A fitted model's guesses (not calculations):

[ML-r²SCAN with hybrid band edges] film of MgO on monolayer WS2 (remark: a learned potential made the glass; this method failed a lab check): CBO (MgO − WS2) = 2.62 eV
[ML-r2SCAN] monoclinic Ti10Mn3ZnAu6 (P2/m, monoclinic), (211) surface: vacuum work function = 4.06 eV
[ML-HSE06] orthorhombic MgFe2OP2 (Pmmn, orthorhombic): predicted E_g = 0.00 eV
[ML-r²SCAN+rVV10] tetragonal ZnSb2O4 (zinc antimonite) (P4_2/mbc, tetragonal): formation energy = -1.51 eV atom⁻¹
[ML-r²SCAN with HSE06 band edges] Pt3In/β-Ga2O3(-201) (remark: this method failed a lab check): Φ_Bn = 1.02 eV
[ML-r²SCAN+rVV10 with HSE06 band edges] cubic SrS(100) on cubic AgBr(100): VBO (SrS − AgBr) = -0.52 eV
[ML-r²SCAN+U] tetragonal MgZrNiO4 (P4_122, tetragonal) (remark: without LO-TO splitting): ω_max(Γ) = 692 cm-1
[ML-HSE06] tetragonal CdAl4Sb4S (I-4, tetragonal), (120) surface, from the bulk band edges: VBM depth below vacuum = 5.29 eV
[an ML model of the study of adsorption in HSE06 (starting from r²SCAN's structures)] tetragonal MgTi3N4 (I4/mmm, tetragonal), (100) surface: HSE06-calculated hydrogen adsorption energy ΔE_H = 0.21 eV
[an ML model of a dielectric-dependent hybrid+SOC] interface of AgSb0.75Ta0.25O3 with PbTi0.75Sn0.25O3, pseudomorphic on SrTiO3(001) (remark: this method failed a lab check): VBO (AgTa0.25Sb0.75O3 − PbSn0.25Ti0.75O3) = -0.57 eV
[ML-HSE06] tetragonal AgCrHfS4 (I4_1/amd, tetragonal): predicted E_g = 1.50 eV
[ML-r2SCAN] face-centered cubic rhodium, Ba as a dilute alloying solute: solution enthalpy referenced to the pure solute element = 4.06 eV
[ML-r²SCAN+rVV10 with HSE06 band edges] TaC(100)/monolayer SnSe2 contact (remark: this method failed a lab check): Φ_Bn = 0.02 eV
[ML-r²SCAN+rVV10] monolayer HfS2 on Al(111): unrelaxed W_sep = 0.51 J/m2
[ML-r²SCAN+rVV10] monoclinic Cu2HgZn2Se5 (C2, monoclinic): shear elastic modulus = 17.6 GPa
[ML-r²SCAN+rVV10] monoclinic Ba2AlS4 (P2_1/m, monoclinic): Drude plasma frequency = 2.84 eV
[ML-r2SCAN] tetragonal Fe2AlGe2 (P-4c2, tetragonal), (001) surface: vacuum work function = 4.58 eV
[ML-r2SCAN] SbAsS3 (Pnma) (remark: without LO-TO splitting): ω_max(Γ) = 356 cm-1
[ML-BEEF-vdW, on RPBE's structures] rhombohedral Ce2Sc3Ag6Te8Se (R3m, rhombohedral), (10-14) surface: ΔE_ads of N* (DFT, BEEF-vdW) = -0.05 eV
[ML-r2SCAN] rhombohedral Zr2Nb2CuSi (R-3m, rhombohedral): direction-averaged coefficient of linear thermal expansion (CLTE) at 300 K = 7.8 10⁻⁶/K
[ML-HSE06] NaLi3SiO4 (I41/a), Al on Si's site (remark: further charges may be stable): (0/-1) CTL above the VBM = 1.40 eV
[ML-r2SCAN] hexagonal S2Fe3Rh4B3 (P6/mmm, hexagonal), (10-10) surface: specific surface energy = 1.42 J/m2
[ML-r²SCAN+rVV10 with HSE06 band edges] rhombohedral B6P(0001) on cubic ZrO2(111): VBO (B6P − ZrO2) = 2.03 eV
[ML-r2SCAN] Sr2VIn7TeO12 (P2): shear elastic modulus = 37.3 GPa